Approximate values from a learned model for possibly hypothetical materials (not first-principles results):

formula; space group; method; remark; result
orthorhombic FrCuO2; Cmcm; ML-DFT-HSE06; -; estimated bandgap energy 2.87 eV
monoclinic Y4MnFe3O12; P21/c; ML-DFT-HSE06; -; electronic contribution to the dielectric constant 4.96
monoclinic MgZn2BeTe4; Pc; ML-DFT-r2SCAN; -; hole effective mass mh* 0.64 m_e
hexagonal GaN(11-20) with a cubic Mg2Ge(110) overlayer; -; ML-r2SCAN+rVV10 with HSE06 band edges; -; band offset VBM(film) − VBM(substrate) 2.21 eV
amorphous In52Ga20Sn14W14 oxide; -; ML-DFT-r2SCAN; a learned potential made the glass; static relative permittivity 15.3
interface between Ir and a-HfSiO4; -; ML-DFT-r2SCAN; "a learned potential made the glass; this method failed a lab check"; eWF 5.13 eV
cubic Zn6TiO8 (100) surface; Fm-3m; ML-DFT-r2SCAN; -; γ_surf 0.84 J m⁻²
β-Al0.5In0.25Ga1.25O3/β-Al1.25Ga0.75O3 on β-AlGaO3(010); -; an ML model of a dielectric-dependent hybrid+SOC; this method failed a lab check; band offset CBM(second layer) − CBM(first layer) 1.19 eV